Calculated results with some random noise added

At the approximate HSE06 level, the germanium-vacancy pair (GeGa–VGa) in monoclinic Ga2O3 shows an ε(2-/0) − Ev of 1.54 eV.
At the approximate HSE06 level, the zinc-hydrogen pair (Zn(In)–H(i)) in bixbyite In2O3 (space group Ia-3) (remark: the host may rearrange around Zn_In(+1)) shows a pairing energy (Fermi level at the host's own trapped hole's level, positive means attraction) of -0.48 eV.
At the approximate HSE06 level, Mg on Zn's site next to S on O's site in wurtzite ZnO (space group P63mc) shows a pairing energy (Mg(Zn)^{×} + S(O)^{×} → (Mg(Zn)-S(O))^{×}, positive means attraction) of -0.4 eV.
At the approximate HSE06 level, a vacancy of O next to a vacancy of O in α-quartz SiO2 (space group P3221) shows a pairing energy (EF at the CBM, positive means attraction) of 0.78 eV.
At the approximate HSE06 level, the manganese-lithium pair (Mn(Ga)–Li(i)) in wurtzite GaN (space group P6_3mc) shows a pairing energy (EF at the CBM, positive means attraction) of 0.65 eV.
At the approximate HSE06 level, a germanium vacancy (VGe) in α-Ge shows an ε(-/0) − Ev of -0.06 eV.
At the approximate HSE06 level, an oxygen divacancy (VO–VO) in rutile TiO2 (remark: sensitive to the host's soft mode; v_O–v_O(+4) may not be converged) shows a pairing energy (EF at midgap, positive means attraction) of 0.39 eV.
At the approximate HSE06 level, the lanthanum-zirconium pair (LaHf–ZrHf) in m-HfO2 shows a pairing energy (neutral pair from neutral constituents, positive means attraction) of 0.26 eV.
At the approximate HSE06 level, the carbon-oxygen pair (CS–OS) in 2H-MoS2 (space group P6_3/mmc) (remark: C_S–O_S(0) has its parts in two layers) shows a pairing energy (C(S)^{×} + O(S)^{×} → (C(S)-O(S))^{×}, positive means attraction) of -0.16 eV.
According to approximate HSE06, the aluminum-phosphorus pair (AlC–PC) in cubic diamond (C) has an ε(+/2+) − Ev of -0.39 eV.
According to approximate HSE06, the gallium-titanium pair (GaHf–TiHf) in HfZrO4 (space group Pc) (compositionally ordered alloy) (remark: the host may rearrange around Ga_Hf–Ti_Hf(+1); the host may rearrange around Ga_Hf(+1)) has a pairing energy (Ga(Hf)^{•} + Ti(Hf)^{×} → (Ga(Hf)-Ti(Hf))^{•}, positive means attraction) of 0.84 eV.
According to approximate r²SCAN, interstitial silver (Ag(i)) diffusion in monoclinic ZrO2 (singly positive) has a 3D migration barrier of 1.48 eV.
According to approximate HSE06, Ga on As's site next to S on As's site in zinc-blende GaAs (space group F-43m) has a pairing energy (Ga(As)′′ + S(As)^{•} → (Ga(As)-S(As))′, positive means attraction) of 0.44 eV.
At the approximate HSE06 level, the antimony-silicon pair (Sb(Si)–Si(i)) in diamond cubic Si (space group Fd-3m) shows an Ec − ε(2+/3+) of 0.9 eV.
According to approximate HSE06, the gallium-oxygen pair (Ga(Al)–O(i)) in sapphire (Al2O3) has a pairing energy (Ga(Al)^{×} + O(i)^{×} → (Ga(Al)-O(i))^{×}, positive means attraction) of -0.08 eV.
According to approximate HSE06, the lanthanum-titanium pair (LaHf–TiHf) in zircon-type HfSiO4 has an ε(0/+) − Ev of -0.14 eV.
According to approximate HSE06, a beryllium–oxygen divacancy (VBe–VO) in bromellite (BeO) has an ε(+/2+) − Ev of 0.84 eV.
According to approximate HSE06, the aluminum-scandium pair (AlSi–ScSi) in 4H-SiC has an ε(2-/-) − Ev of 1.5 eV.
At the approximate HSE06 level, the magnesium-nitrogen pair (MgZn–NO) in InGaZnO4 (space group P2/m) (compositionally ordered alloy) shows a pairing energy (Mg(Zn)^{×} + N(O)′ → (Mg(Zn)-N(O))′, positive means attraction) of 0.07 eV.
At the approximate r²SCAN level, Ge migration by the interstitial mechanism in CdTe (space group F-43m) (zinc-blende, charge +2) shows a 3D migration barrier of 0.7 eV.
According to approximate HSE06, the nitrogen-vacancy pair (NO–VMg) in MgO (space group Fm-3m) (remark: N_O–v_Mg(+3) can rearrange into a lower defect; N_O–v_Mg can rearrange into a lower defect) has a pairing energy (N(O)^{•••} + V(Mg)^{×} → (N(O)-V(Mg))^{•••}, positive means attraction) of 5.21 eV.
At the approximate HSE06 level, a gallium–phosphorus divacancy (VGa–VP) in 3C-GaP (remark: the host may rearrange around v_Ga–v_P(-4)) shows an ε(4-/3-) − Ev of 2.18 eV.
At the approximate HSE06 level, nitrogen incorporated on the selenium sublattice (NSe) in 2H-WSe2 (remark: at or just beyond a band edge in HSE06) shows an ε(0/+) − Ev of 0.42 eV.
At the approximate r²SCAN level, B migration by the interstitial mechanism in ZnS (space group F-43m) (zinc-blende, charge +3) shows a 3D migration barrier of 1.27 eV.
According to approximate HSE06, the aluminum-yttrium pair (AlSi–YZr) in ZrSiO4 (space group I4_1/amd) has an ε(2-/-) − Ev of 1.02 eV.
According to approximate HSE06, interstitial germanium (Ge(i)) diffusion in zincblende AlAs (doubly positive) has a 3D migration barrier of 1.45 eV.
According to approximate HSE06, the hafnium-strontium pair (HfLa–SrLa) in hexagonal La2O3 has a pairing energy (Hf(La)^{•} + Sr(La)^{×} → (Hf(La)-Sr(La))^{•}, positive means attraction) of 0.54 eV.
According to approximate HSE06, the hydrogen-oxygen pair (H(i)–O(i)) in C-type Y2O3 has a pairing energy (H(i)^{•} + O(i)′′ → (H(i)-O(i))′, positive means attraction) of 1.08 eV.
According to approximate r²SCAN, Sn migration by the interstitial mechanism in WS2 (space group P63/mmc) (bulk 2H, charge +2) (remark: r2SCAN's barrier changed by -0.31 eV from the smaller supercell to the larger, so it may not be converged in the cell's size) has a migration energy in the (0 0 1) plane of 1.4 eV.
At the approximate r²SCAN level, interstitial beryllium (Be(i)) diffusion in orthorhombic YF3 (doubly positive) shows a ΔEm ([0 1 0] direction) of 1.21 eV.
At the approximate HSE06 level, Hf migration by the interstitial mechanism in ZnTe (space group F-43m) (zinc-blende, charge +1, unpaired electrons: 3) (remark: The search reached its limit of time before it had tried every likely hop, so a lower path is likelier than usual; If the spin changes on the way, to 1 unpaired electrons, the barrier in r2SCAN could be as low as 0.99 eV) shows a 3D migration barrier of 1.56 eV.
According to approximate r²SCAN, interstitial fluorine (F(i)) diffusion in rhombohedral LaAlO3 (singly positive) (remark: r2SCAN's barrier changed by +0.34 eV from the smaller supercell to the larger, so it may not be converged in the cell's size; At the highest saddle the closed shell isn't the lowest electronic state) has a migration energy in the (0 0 1) plane of 1.9 eV.